Estimates from a network trained on simulations for real and hypothetical materials (not calculations).

At the ML-r2SCAN level, Rb8Ga2Hg3H18 (P63mc) shows an average electron effective mass of 0.99 mₑ.

According to ML-r2SCAN, Na2Cs2H2SN2F2 (P4/mbm) has an average electron effective mass of 0.56 mₑ.

According to ML-r2SCAN, Gd2RbTePO8 (Ama2) has an average electron effective mass of 3.4 mₑ.

At the ML-r2SCAN level, Bi3PtNa3O8 (R-3m) shows an average electron effective mass of 0.67 mₑ.

According to ML-r2SCAN, CsPdIO6 (P312) has an average electron effective mass of 3.6 mₑ.

According to ML-r2SCAN, NaScTiO4 (Pbcm) has an average electron effective mass of 1.32 mₑ.

According to ML-r2SCAN+U, MgSiO3 (P-4m2) has an average electron effective mass of 0.45 mₑ.

According to ML-r2SCAN, Ta2LiAgSe4 (P-3m1) has an average electron effective mass of 0.44 mₑ.

At the ML-r2SCAN, without spin-orbit coupling level, Cs3Ba2W2O12As (P-1) shows an average electron effective mass of 1.33 mₑ.

At the ML-r2SCAN level, TiHf7O16 (P1) shows an average electron effective mass of 18.3 mₑ.

According to ML-r2SCAN, Li3Sm3NpTeMo6O30 (Cm) has an average electron effective mass of 18.6 mₑ.

According to ML-r2SCAN, Al2Ba2KF11 (C2/m) has an average electron effective mass of 0.54 mₑ.